Machine-learning estimates, not calculations

Q: What does estimated r²SCAN+rVV10 give for trigonal SrMg2Sb2(0001) covered by full-Heusler Co2FeAl(111) (remark: this method failed a lab check: work of separation)?
A: The ideal work of separation (W_sep) is 2.2 J/m².

Q: What does estimated r²SCAN+rVV10 give for a film of CuZn(110) on yttrium orthosilicate (001) (remark: this method failed a lab check: a work of adhesion's change between two substrates)?
A: The separation work is 0.87 J/m².

Task: estimate the estimated r²SCAN+rVV10 result for Fm-3m HoTe(100) on I4/mcm TiSb2(101).
Answer: ideal work of separation (W_sep) 1.2 J/m²

Task: estimate the estimated r²SCAN+rVV10 result for Pmn21 Ag3AsS4(010) on I222 Ag2BaSnS4(010).
Answer: ideal work of separation (W_sep) 0.44 J/m²

Task: estimate the estimated r²SCAN+rVV10 result for orthorhombic Na2PtO2(010) covered by zircon-type hafnium silicate (101).
Answer: ideal work of separation (W_sep) 1.34 J/m²

Q: What does estimated r²SCAN+rVV10 give for R-3m HgIn(10-14) on Pna21 BeSiN2(100) (remark: this method failed a lab check: work of separation)?
A: The ideal work of separation (W_sep) is 1.37 J/m².

Task: estimate the estimated r²SCAN+rVV10 result for Pm-3m TmMg(100) on P-3m1 Tm2O2S(0001) (remark: this method failed a lab check: work of separation).
Answer: ideal work of separation (W_sep) 2.27 J/m²

Q: What does estimated r²SCAN+rVV10 give for orthorhombic barium zinc oxysulfide (110) covered by rhombohedral bismuth(0001) (remark: this method failed a lab check: work of separation)?
A: The ideal work of separation (W_sep) is 0.51 J/m².